| Formula | Space group | Functional | Result |
|---|---|---|---|
| WNiRu | Amm2 | ML-DFT-r2SCAN | lowest volume plasmon energy E_p 13.5 eV |
| Ti4ScN5 | I4/mmm | ML-DFT-r2SCAN | atomic volume 9.79 Å³/atom |
| ordered Nb0.5Ta0.5Mn2 | R3m | ML-DFT-r2SCAN | B/G 1.090 |
| CaRaGeP2 | P21/c | ML-DFT-r2SCAN | E_coh per atom 3.77 eV per atom |